Estimated by a model fitted to DFT

Crystal & Space group & System & Method & Remark & Result \\
\hline
MgO & Fm-3m & nearest-neighbour configuration of a single Sn atom replacing Mg and N on the O sublattice & ML-estimated HSE06 & shallow levels aren't counted & transition level above valence band (+2/+1) 0.72 eV \\
zinc-blende GaAs & F-43m & missing As atom beside Mo in place of one Ga atom & ML-predicted HSE06 & shallow levels aren't counted & 0/-1 level relative to the VBM 0.88 eV \\
bixbyite Y2O3 & - & complex of In on the Y site and S at an O site & ML-predicted HSE06 & shallow levels aren't counted & transition level above valence band (+2/0) 1.71 eV \\
monoclinic HfO2 & - & single Sc atom replacing Hf paired with the Mn_i defect at nearest-neighbour distance & estimated HSE06 & shallow levels aren't counted & transition level above valence band (+1/0) 3.05 eV \\